Surrogate-model predictions

Crystal & Functional & Remark & Work of separation [J/m²] \\
\hline
Co(0001) coating on Mo-ended Mo3Si(110) & surrogate r2SCAN+rVV10 & this method has passed no lab check, and failed one on pairs that react & 4.44 \\
R-3m MoB2(10-14) on Pm-3m LaZn(100) & surrogate r2SCAN+rVV10 & - & 3.15 \\
CoGa(110) grown on LaRhO3(100) & surrogate r2SCAN+rVV10 & this method failed a lab check: work of separation & 2.04 \\
I4/m Ti5Te4(110) on I4/mmm Gd2BiO2(101) & surrogate r2SCAN+rVV10 & - & 1.39 \\
Al(110) grown on MgAu(110) & surrogate r2SCAN+rVV10 & - & 1.76 \\
Mg(10-10) grown on WO3(001) & surrogate r2SCAN+rVV10 & this method failed a lab check: work of separation & 2.05 \\
Pd4S(110) grown on Rh(100) & surrogate r2SCAN+rVV10 & - & 3.74 \\
W(110) coating on LaGaO3(100) & surrogate r2SCAN+rVV10 & this method failed a lab check: a work of adhesion's change between two substrates & 2.39 \\
V3Sb(100) grown on Pd(100) & surrogate r2SCAN+rVV10 & - & 4.41 \\
BaAl2O4(0001) grown on t-ZrO2(100) & surrogate r2SCAN+rVV10 & - & 2.05 \\
Co2MnGa(110) grown on CaGeN2(001) & surrogate r2SCAN+rVV10 & this method failed a lab check: work of separation & 2.43 \\
Sr(0001) grown on NiAs(10-10) & surrogate r2SCAN+rVV10 & - & 2.26 \\
R32 Ni3S2(10-11) on P31c Si3N4(10-10) & surrogate r2SCAN+rVV10 & this method failed a lab check: work of separation & 1.33 \\
TiTc(110) grown on Os(10-11) & surrogate r2SCAN+rVV10 & - & 6.13 \\
P4/mmm NbIr(110) on C2/m Y2Si2O7(110) & surrogate r2SCAN+rVV10 & this method failed a lab check: work of separation & 1.89 \\
WC(10-10) grown on orthorhombic CsPbBr3(010) & surrogate r2SCAN+rVV10 & this method failed a lab check: work of separation & 0.53 \\
Cu(110) grown on SiTe2(01-11) & surrogate r2SCAN+rVV10 & - & 1.89 \\
Sn(110) grown on ZnO(10-10) & surrogate r2SCAN+rVV10 & this method failed a lab check: work of separation & 1.01 \\
CuS(0001) grown on AuSn4(010) & surrogate r2SCAN+rVV10 & - & 0.87 \\
Nb3S4(10-10) grown on Pd(100) & surrogate r2SCAN+rVV10 & - & 2.35 \\
PtIn2(110) grown on Ti5Si4(101) & surrogate r2SCAN+rVV10 & - & 2.5 \\
CuAu(101) on In2O3(0001) (corundum structure) & surrogate r2SCAN+rVV10 & this method failed a lab check: a work of adhesion's change between two substrates & 1.25 \\
ZrAl3(001) grown on SrTl(110) & surrogate r2SCAN+rVV10 & - & 1.68 \\
YGe3(010) grown on Sn(110) & surrogate r2SCAN+rVV10 & - & 1.74 \\